Estimated by a model fitted to DFT

Compound, Method, Remark, Work of separation [J/m²]
Fm-3m Mg2Ge(110) on Fd-3m Ag2MoO4(110), ML-predicted r2SCAN+rVV10, -, 1.99
film of Sc₃InN(100) (Pm3̄m) on HfTe₃(001) (P2₁/m), ML-predicted r2SCAN+rVV10, -, 1.81
film of WB(001) (I4₁/amd) on AgScO₂(011̄2) (R3̄m), ML-predicted r2SCAN+rVV10, this method failed a lab check: work of separation, 1.89
film of Al(110) (Fm3̄m) on PtGe₂(110) (Pnnm), ML-predicted r2SCAN+rVV10, -, 1.84
interface between TiAl(101) and LaGaO₃(120), ML-predicted r2SCAN+rVV10, this method failed a lab check: a work of adhesion's change between two substrates, 2.1
interface between Cu₃Au(111) and Mo-terminated Mo₃Si(110), ML-predicted r2SCAN+rVV10, "this method has passed no lab check, and failed one on pairs that react", 3.94
interface between CoAl(110) and HfSiO₄(100), ML-predicted r2SCAN+rVV10, this method failed a lab check: a work of adhesion's change between two substrates, 0.92
P6/mmm YCo5(0001) on P6/mmm TaB2(0001), ML-predicted r2SCAN+rVV10, -, 5.08
film of Ti₃Ge(110) (I4̄) on YRh₂(100) (Fd3̄m), ML-predicted r2SCAN+rVV10, -, 3.69
film of Ta(111) (Im3̄m) on MnPt(110) (P4/mmm), ML-predicted r2SCAN+rVV10, -, 4.22
film of BN(110) (F4̄3m) on HfO₂(110) (Pca2₁), ML-predicted r2SCAN+rVV10, -, 2.58
film of Ir(100) (Fm3̄m) on SnSe₂(0001) (P3̄m1), ML-predicted r2SCAN+rVV10, this method failed a lab check: work of separation, 2.81